Machine-learning estimates, not calculations

formula	functional	remark	interfacial work of separation [J/m²]
hafnium(0001)/lanthanum oxychloride (001) (matlockite type)	ML-r²SCAN+rVV10	this method failed a lab check: a work of adhesion's change between two substrates	0.8
SrMg2N2(0001) [P-3m1]/RbTmS2(0001) [R-3m]	ML-r²SCAN+rVV10	-	0.2
Pm-3m LuPd(110) on P-3m1 SrMg2Bi2(0001)	ML-r²SCAN+rVV10	this method failed a lab check: work of separation	1.38
V3Sn(100) [Pm-3n]/barium hexafluorostannate (01-12) [R-3]	ML-r²SCAN+rVV10	this method failed a lab check: work of separation	1.85
CuAl(11-2) [C2/m]/germanium telluride (100) [Fm-3m]	ML-r²SCAN+rVV10	this method failed a lab check: work of separation	1.23
MgAu(111) [Pm-3m]/copper(100) [Fm-3m]	ML-r²SCAN+rVV10	-	2.45
copper(100) [Fm-3m]/bismuth(01-15) [R-3m]	ML-r²SCAN+rVV10	-	1.56
Fdd2 PtF4(010) on R-3c IrF3(01-12)	ML-r²SCAN+rVV10	-	1.35
P-3m1 TiTe2(0001) on P63/mmc Ru(10-11)	ML-r²SCAN+rVV10	-	1.93
thorium monotelluride (111) [Pm-3m]/tantalum ditelluride (20-1) [C2/m]	ML-r²SCAN+rVV10	-	1.75
YMg(110) [Pm-3m]/LiTl(111) [Pm-3m]	ML-r²SCAN+rVV10	-	1.6
scandium(III) selenide (001) [Fddd]/thallium bromide (110) [Pm-3m]	ML-r²SCAN+rVV10	-	0.72
P-6m2 GaSe(0001) on Fddd BaAu2P4(001)	ML-r²SCAN+rVV10	-	0.24
dihafnium silicide (211) [I4/mcm]/hafnium carbide (100) [Fm-3m]	ML-r²SCAN+rVV10	-	2.6
SrSn(010) [Cmcm]/copper indium sulfide (101) [I-42d]	ML-r²SCAN+rVV10	this method failed a lab check: work of separation	1.14
Fm-3m CaF2(110) on R-3c NdAlO3(10-11)	ML-r²SCAN+rVV10	-	1.14
MgBe2N2(0001) [P-3m1]/germanium(110) [Fd-3m]	ML-r²SCAN+rVV10	-	0.55
P63/mcm Y5Si3(0001) on Fddd TiSi2(001)	ML-r²SCAN+rVV10	-	2.44
molybdenum mononitride (11-20) [P6_3mc]/molybdenum dioxide (10-1) [P2_1/c]	ML-r²SCAN+rVV10	-	3
Pm-3m PrHg(100) on Pm-3m LaZn(110)	ML-r²SCAN+rVV10	-	1.92
lanthanum monoselenide (100) [Fm-3m]/AlGaN2(010) [Pmc2_1] [wurtzite (10-10)]	ML-r²SCAN+rVV10	this method failed a lab check: work of separation	1.47
LaCu2(0001) [P6/mmm]/zirconium disilicide (010) [Cmcm]	ML-r²SCAN+rVV10	-	3.27
C2/m MgMoO4(010) on I4/mmm Sr4P2O(001)	ML-r²SCAN+rVV10	-	0.48
V8N(110) [P4_2/mnm]/lead sulfide (100) [Fm-3m]	ML-r²SCAN+rVV10	this method failed a lab check: work of separation	3.06
titanium monoselenide (10-10) [P6_3/mmc]/vanadium phosphide (10-10) [P6_3/mmc]	ML-r²SCAN+rVV10	-	1.55
LiGa(110) [Fd-3m]/KErTe2(10-14) [R-3m]	ML-r²SCAN+rVV10	this method failed a lab check: work of separation	0.71
Pm-3m SrZrO3(110) on Pnma SrHfO3(001)	ML-r²SCAN+rVV10	-	3.24
Pm-3m HfRu(100) on Pm-3m YPt3(100)	ML-r²SCAN+rVV10	-	5.95
zirconium monotelluride (10-11) [P-6m2]/NiSi3P4(102) [I-42m]	ML-r²SCAN+rVV10	this method failed a lab check: work of separation	2.06
lanthanum(111) [Fm-3m]/zinc metagermanate (0001) [R-3]	ML-r²SCAN+rVV10	this method failed a lab check: work of separation	2.21
Pm-3m LaB6(111) on C2/m Ni3Sn4(100)	ML-r²SCAN+rVV10	-	2.03
Cu3Au(111)/niobium pentoxide (110) (B-type pentoxide type)	ML-r²SCAN+rVV10	this method failed a lab check: a work of adhesion's change between two substrates	0.93